At the ML-r2SCAN level, ZrCu15Ir9Rh2 intermetallic [Pnma, no. 62] shows a resistivity at 300 K of 34 μΩ cm.

According to ML-PBEsol, Pd2VSe4 (palladium vanadium selenide) [Pm, no. 6] has a resistivity at 300 K of 122 μΩ cm.

According to ML-r2SCAN, V6Ge3Os6Pd4W [R-3m] has a resistivity at 300 K of 61 μΩ cm.

According to ML-r2SCAN, LiTbCu2P2 [P-3m1] has a resistivity at 300 K of 35 μΩ cm.

According to ML-r2SCAN, Hf2Fe12P7 (hafnium iron phosphide) [P-6, no. 174] has a resistivity at 300 K of 152 μΩ cm.

According to ML-PBEsol + spin-orbit coupling, WFe14NiBe32 [F-43m] has a resistivity at 300 K of 39 μΩ cm.

At the ML-PBEsol level, V2Te9Pd4N3 [P1, no. 1] shows a resistivity at 300 K of 96 μΩ cm.

According to ML-PBEsol, MgGa2Al intermetallic [Pnma, no. 62] has a resistivity at 300 K of 19 μΩ cm.

At the ML-r2SCAN level, MgSc4Au5 intermetallic [P4/mmm, no. 123] shows a resistivity at 300 K of 25 μΩ cm.

At the ML-PBEsol level, Pt7Sn8Cu3Al2Na3K3 [P1, no. 1] shows a resistivity at 300 K of 37 μΩ cm.

At the ML-PBEsol level, SnTa4Se8 [P63/mmc] shows a resistivity at 300 K of 115 μΩ cm.

According to ML-r2SCAN, ScZr2O3 (scandium zirconium oxide) [Immm, no. 71] has a resistivity at 300 K of 41 μΩ cm.